Machine-learning estimates, not calculations

## h-BN (space group P63/mmc), Ge on B's site next to Mn on B's site
ML-DFT-HSE06 results
remark: shallow levels aren't counted
(0/−1) charge transition level above the VBM: 3.93 eV

## HfO2 (space group Pca21), interstitial Be next to interstitial N
estimated DFT-HSE06 results
binding energy of the complex (positive = bound) for Be_i^•• + N_i^••• → (Be_i–N_i)^•••••: -0.51 eV

## 3C-SiC, diffusion of C-site Bi via C vacancies, neutral
ML-predicted DFT-r2SCAN results
migration barrier: 5.76 eV

## A-type La2O3, W_La-Ti_La
ML-predicted DFT-HSE06 results
remark: shallow levels aren't counted
(+3/+2) charge transition level above the VBM: 2.88 eV

## zinc blende InP, migration of the N interstitial, -1 charge state
surrogate DFT-HSE06 results
migration barrier: 1.7 eV

## 2H-MoS2 (space group P63/mmc), F on S's site next to P on Mo's site
ML-estimated DFT-HSE06 results
binding energy of the complex (positive = bound) for F_S^• + P_Mo′ → (F_S–P_Mo)^×: 1.1 eV

## diamond-cubic Ge (space group Fd-3m), I on Ge's site next to interstitial O
ML-predicted DFT-HSE06 results
binding energy of the complex (positive = bound) for I_Ge^• + O_i^× → (I_Ge–O_i)^•: 0.28 eV

## zinc blende CdTe, F_Te-Al_Cd
ML-estimated DFT-HSE06 results
binding energy of the complex (positive = bound) for EF at the CBM: 0.62 eV

## rutile GeO2, diffusion of O-site S via O vacancies, neutral
ML-estimated DFT-HSE06 results
migration barrier: 3.79 eV

## c-In2O3, Re_In-La_In
estimated DFT-HSE06 results
binding energy of the complex (positive = bound) for La_In^× + Re_In^••• → (La_In–Re_In)^•••: 0.19 eV

## zinc blende GaAs, Li_Ga-In_Ga
ML-predicted DFT-HSE06 results
remark: shallow levels aren't counted
(0/−1) charge transition level below the CBM: 1.26 eV

## zinc blende GaSb, migration of the vanadium interstitial, neutral
estimated DFT-r2SCAN results
migration barrier: 0.95 eV

## Si-I, Li_i-Cl_i
ML-DFT-HSE06 results
remark: shallow levels aren't counted
(+1/0) charge transition level above the VBM: 0.82 eV

## alpha-quartz SiO2 (space group P3221, No. 154), Li_Si-Ga_O
ML-predicted DFT-HSE06 results
binding energy of the complex (positive = bound) for EF at the CBM: -1.5 eV

## θ-Al2O3, migration of the Sn interstitial, +2 charge state
estimated DFT-r2SCAN results
migration barrier: 1.12 eV

## antiferrodistortive SrTiO3, V_Sr-S_O
estimated DFT-HSE06 results
binding energy of the complex (positive = bound) for EF at the CBM: 0.32 eV